Learned estimates of DFT results for real and hypothetical materials (not first-principles results)

Q: What does ML-r²SCAN+rVV10 give for Cd3AsI3 (Cmc21)?
A: The bulk modulus is 21 GPa.

Task: estimate the ML-r2SCAN result for Ti2S5Ni (P4/nmm).
Answer: bulk modulus 44 GPa

Task: estimate the ML-r2SCAN result for Sc$_2$PdIrIn$_4$ (Amm2, #38).
Answer: bulk modulus 104 GPa

Task: estimate the ML-r2SCAN result for BaCoN$_3$ (P$\bar{1}$, #2).
Answer: bulk modulus 49 GPa